Output of a DFT surrogate for real and hypothetical materials (not calculations)

According to ML-r²SCAN+rVV10, Cs1 Rh1 Te2 (space group R-3m) has a bulk elastic modulus of 48 GPa. According to ML-r²SCAN, the (20-3) surface of ZnBiAl2SiN5 (space group P21) has an E_surf of 1.5 J m-2. According to ML-r²SCAN with HSE06 band edges, an O self-interstitial in BaHAsO4·H2O (space group Pbca) (in the growth environment that most promotes this defect) (remark: further charges may be stable) has a formation energy ΔEf with the Fermi level at the center of the bandgap of 2.1 eV. According to ML-r²SCAN+rVV10, Pb0.52Te0.48O1.48 glass (remark: a learned potential made the glass) has a Young's modulus of 30 GPa. According to ML-r²SCAN, a neutral Ca vacancy in Ca6SnAu2 (space group Immm) (Ca-rich) has a formation energy of 1.2 eV. According to ML-r²SCAN+rVV10, Cd3Zn12MnSe16 (space group I-43m) (at 300 K) has a phonon thermal conductivity of the isotopically pure crystal of 9 W m⁻¹ K⁻¹. At the ML-HSE06+SOC level, the InGaSb (25% In)/InAlSb (6.25% In) heterojunction, pseudomorphic on InP(001) (remark: this method failed a lab check) shows a VBO (In0.25Ga0.75Sb − In0.0625Al0.9375Sb) of 0.5 eV. According to an ML model of a dielectric-dependent hybrid+SOC, the LaScO3/BiGa0.75In0.25O3 heterojunction, pseudomorphic on BiAl0.25Sc0.75O3(001) (remark: this method failed a lab check) has a VBO (LaScO3 − BiGa0.75In0.25O3) of -1.0 eV.